Surrogate-model predictions for known or invented materials.

Q: What does ML-r2SCAN+rVV10 give for C4H6F4O2 (space group No. 14)?
A: The effective mass (holes) is 9.7 m_0.

Q: What does ML-r2SCAN+U give for Al2 Co4 Nb2 O21 Ta4 (space group No. 1)?
A: The effective mass (holes) is 11.4 m_0.

Task: estimate the ML-r2SCAN+U result for Mo4 Na8 Ni2 O23 Si2 (space group No. 2).
Answer: effective mass (holes) 12.6 m_0

Q: What does ML-r2SCAN give for NaBrO3 (space group R3m)?
A: The effective mass (holes) is 2.30 m_0.